Values estimated by a neural network for known or invented materials:

Bi3Ho5 in Pnma
functional: ML-r²SCAN+rVV10
elastic constant (C33): 107 GPa

CInZr2 in P63/mmc
functional: ML-r²SCAN
elastic constant (C33): 227 GPa

Co10Si5SnY in C2/m
functional: ML-r²SCAN
elastic constant (C33): 324 GPa

Ir7La23Mg4 in P-4m2
functional: ML-r²SCAN
elastic constant (C33): 64 GPa

Bi2CuIr3 in Pmc21
functional: ML-r²SCAN
elastic constant (C33): 173 GPa

O18SSi3Sr3W2 in P-31c
functional: ML-r²SCAN
elastic constant (C33): 120 GPa

CoPdSn4 in P4/mmm
functional: ML-r²SCAN
elastic constant (C33): 148 GPa

B12Hf5 in R-3m
functional: ML-r²SCAN
elastic constant (C33): 505 GPa

Ga9Rh3Sc2 in Fmmm
functional: ML-r²SCAN
elastic constant (C33): 207 GPa

AlCeZn in P63/mmc
functional: ML-r²SCAN
elastic constant (C33): 77 GPa

BaCa2Al9 in R-3m
functional: ML-r²SCAN
elastic constant (C33): 110 GPa

C20H10Br2N2O2 in P-1
functional: ML-r²SCAN+rVV10
elastic constant (C33): 32 GPa

Ba2In2O5 (barium indate) in C2/c
functional: ML-r²SCAN
elastic constant (C33): 159 GPa

Ir2NiZr in P4/mmm
functional: ML-r²SCAN
elastic constant (C33): 369 GPa

Au3Ba2Ti3 in P-62m
functional: ML-r²SCAN
elastic constant (C33): 89 GPa

Ag4GaPd6Pt9Si2 in Pmm2
functional: ML-r²SCAN
elastic constant (C33): 254 GPa

Dy2LaSi4 in Immm
functional: ML-r²SCAN
elastic constant (C33): 186 GPa

AgMg6Pt in R-3m
functional: ML-r²SCAN
elastic constant (C33): 146 GPa

B2Rh3Yb in P6/mmm
functional: ML-r²SCAN
elastic constant (C33): 357 GPa

CrLa5O15Ti3 in Cmcm
functional: ML-r²SCAN
elastic constant (C33): 315 GPa

SnSiSe in Fdd2
functional: ML-r²SCAN+rVV10 and r²SCAN
elastic constant (C33): 61 GPa

LaNi2Ga in P63/mmc
functional: ML-r²SCAN
elastic constant (C33): 114 GPa

Ca2MgPd2 in C2/c
functional: ML-r²SCAN
elastic constant (C33): 86 GPa

Al2CFe3GePt4 in C2
functional: ML-r²SCAN
elastic constant (C33): 270 GPa